| Formula | Space group | Case | Theory | Remark | Result |
|---|---|---|---|---|---|
| tetragonal Cu2CaO4 | I4_1/a | Cl substitutional on O (ClO) | ML-HSE06 | further charges may be stable | transition level above valence band (+1/0) 1.60 eV |
| tetragonal Ir4NiSc5 | P4/mmm | - | ML-PBEsol + SOC | - | phonon-limited resistivity at 300 K 7.9 μΩ cm |
| orthorhombic AlLa3N | Cmcm | Al–La exchange defect, charge: 0 | ML-r²SCAN | - | energy to exchange two nearby atoms 2.84 eV |
| In0.9375Ga0.0625As0.375P0.625/AlAs0.5Sb0.5 on GaSb(001) | - | - | ML-HSE06 + SOC | this method failed a lab check | electron barrier from the first layer into the second 0.79 eV |
| tetragonal Be12Zr | I4/mmm | (105) slab | ML-r²SCAN | - | work function 4.51 eV |
| monoclinic AuPd6V2 | C2/m | vanadium diffusing interstitially, path: the easiest | ML-r²SCAN on a learned potential's paths | - | migration barrier 0.93 eV |
| triclinic CaPt2Si6O12N2 | P-1 | - | ML-HSE06 | - | estimated band gap 3.46 eV |
| Pm-3m TmTl (110) covered by F-43m BN (110) | - | - | ML-r²SCAN+rVV10 | this method failed a lab check | work of separation 1.64 J/m² |
| Cu(P) alloy at 650 K | - | - | ML-r²SCAN | - | free energy of segregation to grain boundaries -0.85 eV |
| orthorhombic SnAl2Se4F2 | Pnma | - | ML-r²SCAN | without LO-TO splitting | highest zone-center phonon 591 cm⁻¹ |
| amorphous Bi23.6La16.4O60 | - | - | ML-r²SCAN+rVV10 | a learned potential made the glass | Young's modulus 48.2 GPa |
| monoclinic ErTl3Se3 | P2_1/m | - | ML-r²SCAN | - | mean lattice thermal conductivity with one isotope of each element at 300 K by the Boltzmann equation in r2SCAN 0.53 W/(m K) |
| amorphous SiP (atomic ratio Si:P = 95:5, 2.202 g/cc) | - | - | ML-r²SCAN+rVV10 | a learned potential made the glass | formation energy 0.24 eV/atom |
| tetragonal AlCr | P4/mmm | Al–Cr exchange defect, charge: 0 | ML-r²SCAN | - | energy to exchange two nearby atoms 0.84 eV |
| monoclinic Au6Pd2Ta | C2/m | - | ML-r²SCAN | - | plasma frequency 3.85 eV |
| BL MnBr2 | - | - | ML-r²SCAN+rVV10 | this method failed a lab check | work of separation 0.195 J/m² |
| monoclinic WTeSe6 | P2_1 | (001) slab | ML-r²SCAN+U+rVV10 | - | ionization energy 5.36 eV |
| K0.5Na0.5TaO3–CaSn0.5Ge0.5O3 heterointerface on K0.5Ag0.5Ta0.75Sb0.25O3(001) | - | - | an ML model of a dielectric-dependent hybrid + SOC | this method failed a lab check | electron barrier from the first layer into the second 0.12 eV |
| monoclinic V7Te12 | C2/m | - | ML-r²SCAN+rVV10 | - | bulk modulus 44.5 GPa |
| V (110) deposited on BaSO4 (100) | - | - | ML-r²SCAN+rVV10 with HSE06 band edges | - | electron barrier 2.54 eV |
| Sc10Ga5Ag3Pt3Au4 | C2/m | - | ML-r²SCAN | - | shear modulus 46.3 GPa |
| β-(In0.125Ga0.875)2O3–β-AlIn0.5Ga0.5O3 heterointerface on β-Al1.25In0.25Ga0.5O3(010) | - | - | an ML model of a dielectric-dependent hybrid + SOC | this method failed a lab check | electron barrier from the first layer into the second 0.26 eV |
| Pt(Be) alloy at 800 K | - | - | ML-r²SCAN | - | free energy of segregation to grain boundaries -0.37 eV |
| Li4Ca2Mg9Sn3Pt6 | C222 | - | ML-r²SCAN | - | bulk modulus 75 GPa |
| interface between crystalline Sn3Fe and a-HfO2 | - | - | ML-r²SCAN | a learned potential made the glass; this method failed a lab check | effective work function 4.33 eV |
| single-layer PdSe2 on a MoSi2 (110) electrode | - | - | ML-r²SCAN+rVV10 | - | unrelaxed work of separation 2.11 J/m² |
| amorphous Si–Al–P–Mg–O (21.4 at.% Si, 9.1 at.% Al, 2.5 at.% P, 2.1 at.% Mg and 64.9 at.% O) | - | - | ML-r²SCAN | a learned potential made the glass | static dielectric constant 4.77 |
| F-43m AlP (110)/Pna2_1 BeSiN2 (010) heterojunction | - | - | ML-r²SCAN+rVV10 with HSE06 band edges | - | valence offset (film less substrate) 1.83 eV |
| tetragonal ZnPd2Zr2 | P4/mbm | (100) slab | ML-RPBE | - | adsorption energy of N by RPBE -1.69 eV |
| Pmmn Ag3Sn (100) on top of Immm K2PtS2 (001), fit 2 | - | - | ML-r²SCAN+rVV10 with HSE06 band edges | this method failed a lab check | electron barrier 1.82 eV |
| amorphous Y69Si16Sr15 oxide | - | - | ML-r²SCAN | a learned potential made the glass | estimated gap with tail states 4.07 eV |
| monoclinic C20H15BrO3S | P2_1 | - | ML-r²SCAN | - | electron effective mass 8.2 electron masses |